crystal & method & remark & hole barrier from the first layer into the second layer [eV] \\
\hline
Si0.9375Ge0.03125Sn0.03125/MgS on GaAs(110) & ML-HSE06+SOC & this method failed a lab check & 2.39 \\
In0.25Ga0.75As0.0625P0.9375/In0.0625Ga0.9375As on GaAs(001) & ML-HSE06+SOC & this method failed a lab check & -0.38 \\
Al0.8125In0.1875P/Hg0.3125Zn0.6875S0.0625Se0.9375, (001) orientation, at the in-plane lattice constant of Ge & ML-HSE06+SOC & this method failed a lab check & -0.18 \\
Cd0.8125Mg0.1875S0.8125Te0.1875/InP on InP(110) & ML-HSE06+SOC & this method failed a lab check & -0.48 \\
Al0.0625Ga0.9375As0.5625Sb0.4375/Mg0.75Zn0.25Se, (001) orientation, at the in-plane lattice constant of InP & ML-HSE06+SOC & this method failed a lab check & 1.96 \\
GaSb0.8125As0.1875/Al0.25In0.75As, (001) orientation, at the in-plane lattice constant of AlAs & ML-HSE06+SOC & this method failed a lab check & 0.84 \\
Ga0.3125In0.6875As/Al0.5625In0.4375As, (001) orientation, at the in-plane lattice constant of GaP & ML-HSE06+SOC & this method failed a lab check & 0.40 \\
In0.3125Ga0.6875As0.25Sb0.75/CdS0.625Se0.375 on GaSb(001) & ML-HSE06+SOC & this method failed a lab check & 1.53 \\